Estimated by a model fitted to DFT

## α-Al2O3 (space group R-3c), C on O's site next to Li on Al's site
ML-predicted DFT-HSE06 results
remark: shallow levels aren't counted
transition level above valence band (+4/+3): 1.74 eV

## HfO<sub>2</sub> (space group Pca2<sub>1</sub>), (In<sub>Hf</sub> + S<sub>O</sub>) complex
ML-predicted DFT-HSE06 results
remark: shallow levels aren't counted
transition level above valence band (+7/+5): 0.58 eV

## 4H-SiC (space group P63mc), interstitial Na next to interstitial vanadium (V, which isn't a vacancy)
ML-predicted DFT-HSE06 results
remark: shallow levels aren't counted
transition level above valence band (+2/+1): 1.77 eV

## wurtzite GaN (space group P63mc), Fe on Ga's site next to La on Ga's site
estimated DFT-HSE06 results
remark: shallow levels aren't counted
transition level below conduction band (+1/0): 2.71 eV

## monoclinic ZrO2 (space group P21/c), C on O's site next to W on Zr's site
ML-predicted DFT-HSE06 results
remark: shallow levels aren't counted
transition level above valence band (+4/0): 2.38 eV